Output of a DFT surrogate for known or invented materials (not simulated directly).

Q: What does ML-r2SCAN with hybrid band edges give for amorphous Hf0.8B0.2O1.9 on 4H-SiC (remark: a learned potential made the glass; this method failed a lab check)?
A: The ΔEc (insulator relative to the semiconductor) is 1.12 eV.

Task: estimate the ML-r2SCAN with hybrid band edges result for a film of a-Sr0.6Sc0.4O1.2 on GaN (remark: a learned potential made the glass; this method failed a lab check).
Answer: ΔEc (insulator relative to the semiconductor) 1.55 eV

Q: What does ML-r2SCAN with hybrid band edges give for a film of a-Hf0.6N0.4O2.3 on 4H-SiC (remark: a learned potential made the glass; this method failed a lab check)?
A: The ΔEc (insulator relative to the semiconductor) is 0.78 eV.

Q: What does ML-r2SCAN with hybrid band edges give for amorphous La0.7Ti0.3O1.41N0.16 on monolayer WS2 (remark: a learned potential made the glass; this method failed a lab check)?
A: The ΔEc (insulator relative to the semiconductor) is 2.91 eV.